ML estimates (not calculations).

Task: estimate the ML-r2SCAN result for orthorhombic Fe2Au3Mg5 in Cmc21.
Answer: modulus of rigidity 29.5 GPa

Task: estimate the ML-r2SCAN result for Al4VFe3Co4Sn4 in Pmmm.
Answer: modulus of rigidity 76 GPa

Q: What does ML-r2SCAN give for BaLaCu2As2 in P-3m1?
A: The modulus of rigidity is 43.1 GPa.

Task: estimate the ML-r2SCAN result for NaTi3N4 in R-3m.
Answer: modulus of rigidity 133 GPa

Q: What does ML-r2SCAN give for hexagonal LaRh2Al in P63/mmc?
A: The modulus of rigidity is 35.5 GPa.

Task: estimate the ML-r2SCAN result for cubic Tb12CuAl4 in Im-3m.
Answer: modulus of rigidity 30.0 GPa

Q: What does ML-r2SCAN give for orthorhombic CaTaAs2 in Pnma?
A: The modulus of rigidity is 44.1 GPa.

Q: What does ML-r2SCAN give for Sr2LaAu3 in Cmmm?
A: The modulus of rigidity is 19.8 GPa.

Task: estimate the ML-r2SCAN result for rhombohedral Li4Ti6V15Ru5 in R-3m.
Answer: modulus of rigidity 54 GPa

Task: estimate the ML-r2SCAN result for NaMgSF in Pnma.
Answer: modulus of rigidity 22.0 GPa

Task: estimate the ML-r2SCAN result for orthorhombic SrCl2 in Pnnm.
Answer: modulus of rigidity 10.0 GPa

Task: estimate the ML-r²SCAN+rVV10 result for orthorhombic Al6Zn2Te15Se2 in Pnnm.
Answer: modulus of rigidity 17.2 GPa